Within ML-r2SCAN, tetragonal BaAg8Zn4 (space group I4/mmm, no. 139) is found to have a resistivity–mean free path product along the best axis of 12.7 ×10⁻¹⁶ Ω m². tetragonal YZrCu2 (space group P4/mmm, no. 123) was studied in ML-r2SCAN, where its resistivity–mean free path product along the best axis equals 12.4 ×10⁻¹⁶ Ω m². Within ML-r2SCAN, tetragonal Au2CuGa2 (space group P4/mbm, no. 127) is found to have a resistivity–mean free path product along the best axis of 12.2 ×10⁻¹⁶ Ω m². rhombohedral Zn4Ga2In (space group R-3m, no. 166) was studied in ML-r2SCAN, where its resistivity–mean free path product along the best axis equals 7.6 ×10⁻¹⁶ Ω m². Pd5Au2Ge4 (space group Pbam) was studied in ML-r2SCAN, where its resistivity–mean free path product along the best axis equals 14.6 ×10⁻¹⁶ Ω m². Within ML-r2SCAN, orthorhombic Lu4SnSiN (space group Cmcm, no. 63) is found to have a resistivity–mean free path product along the best axis of 24.8 ×10⁻¹⁶ Ω m². Within ML-r2SCAN, rhombohedral Sr3Tb3Mg2Zn16 (space group R3m, no. 160) is found to have a resistivity–mean free path product along the best axis of 18.1 ×10⁻¹⁶ Ω m². Within ML-r2SCAN, hexagonal TiNbV (space group P63/mmc, no. 194) is found to have a resistivity–mean free path product along the best axis of 14.2 ×10⁻¹⁶ Ω m². tetragonal SrLaZnY2 (space group I-4m2, no. 119) was studied in ML-r2SCAN, where its resistivity–mean free path product along the best axis equals 25.8 ×10⁻¹⁶ Ω m². Within ML-r2SCAN, hexagonal CaLaRu4In2 (space group P-6m2, no. 187) is found to have a resistivity–mean free path product along the best axis of 11.9 ×10⁻¹⁶ Ω m². Within ML-r2SCAN, tetragonal YNiRhSn2 (space group I-4m2, no. 119) is found to have a resistivity–mean free path product along the best axis of 11.1 ×10⁻¹⁶ Ω m². monoclinic La4Bi2WTe (space group P2/m, no. 10) was studied in ML-r2SCAN+rVV10, where its resistivity–mean free path product along the best axis equals 36.7 ×10⁻¹⁶ Ω m². tetragonal PrTiPO (space group P4/nmm, no. 129) was studied in ML-r2SCAN, where its resistivity–mean free path product along the best axis equals 14.8 ×10⁻¹⁶ Ω m². Within ML-r2SCAN, hexagonal FeAu6Zn (space group P-6m2, no. 187) is found to have a resistivity–mean free path product along the best axis of 13.7 ×10⁻¹⁶ Ω m². Within ML-r2SCAN, orthorhombic TaV4Cr8Co6Si6 (space group Cmmm, no. 65) is found to have a resistivity–mean free path product along the best axis of 21.8 ×10⁻¹⁶ Ω m². tetragonal Hf2Li2Ir2ZnAl (space group P-4m2, no. 115) was studied in ML-r2SCAN, where its resistivity–mean free path product along the best axis equals 12.5 ×10⁻¹⁶ Ω m². Within ML-r2SCAN, trigonal Fe2Rh3Ge (space group P-3m1, no. 164) is found to have a resistivity–mean free path product along the best axis of 13.5 ×10⁻¹⁶ Ω m². Within ML-r2SCAN, orthorhombic CrRu3Pt12 (space group Immm, no. 71) is found to have a resistivity–mean free path product along the best axis of 7.2 ×10⁻¹⁶ Ω m². Within ML-r2SCAN, tetragonal LaNbSn2 (space group I41/amd, no. 141) is found to have a resistivity–mean free path product along the best axis of 25.6 ×10⁻¹⁶ Ω m². tetragonal InSnSe2 (space group I4/mcm, no. 140) was studied in ML-r2SCAN+rVV10, where its resistivity–mean free path product along the best axis equals 19.4 ×10⁻¹⁶ Ω m². Within ML-r2SCAN, Y2Pt3Si (space group Pmc21) is found to have a resistivity–mean free path product along the best axis of 15.3 ×10⁻¹⁶ Ω m². Within ML-r2SCAN, orthorhombic Mg5Ta2Mn9Sn6Pd3 (space group Cmmm, no. 65) is found to have a resistivity–mean free path product along the best axis of 21.8 ×10⁻¹⁶ Ω m². tetragonal Al2Ni48IrPd14Pt7 (space group P4/n, no. 85) was studied in ML-r2SCAN, where its resistivity–mean free path product along the best axis equals 9.7 ×10⁻¹⁶ Ω m². Hf5Sn2Ga2 (space group Cmce) was studied in ML-r2SCAN, where its resistivity–mean free path product along the best axis equals 19.2 ×10⁻¹⁶ Ω m². Within ML-r2SCAN, SrPd6Al12 (space group R-3m) is found to have a resistivity–mean free path product along the best axis of 37.7 ×10⁻¹⁶ Ω m². Within ML-r2SCAN, tetragonal ZrCuP (space group I4/mmm, no. 139) is found to have a resistivity–mean free path product along the best axis of 12.9 ×10⁻¹⁶ Ω m². monoclinic Mg3Ga4Pd7 (space group C2/m, no. 12) was studied in ML-r2SCAN, where its resistivity–mean free path product along the best axis equals 12.2 ×10⁻¹⁶ Ω m². tetragonal Ge4Fe3Pt (space group P4/mmm, no. 123) was studied in ML-r2SCAN, where its resistivity–mean free path product along the best axis equals 16.6 ×10⁻¹⁶ Ω m². tetragonal ThMg14Ga8Ir7N8 (space group P4/mmm, no. 123) was studied in ML-r2SCAN+rVV10, where its resistivity–mean free path product along the best axis equals 19.9 ×10⁻¹⁶ Ω m². Within ML-r2SCAN, monoclinic SrZn2Ga3 (space group C2/m, no. 12) is found to have a resistivity–mean free path product along the best axis of 12.7 ×10⁻¹⁶ Ω m². monoclinic Ag4Au3Ga2 (space group C2/m, no. 12) was studied in ML-r2SCAN, where its resistivity–mean free path product along the best axis equals 10.4 ×10⁻¹⁶ Ω m². AgTe2 (space group P-3m1) was studied in ML-r2SCAN, where its resistivity–mean free path product along the best axis equals 9.4 ×10⁻¹⁶ Ω m².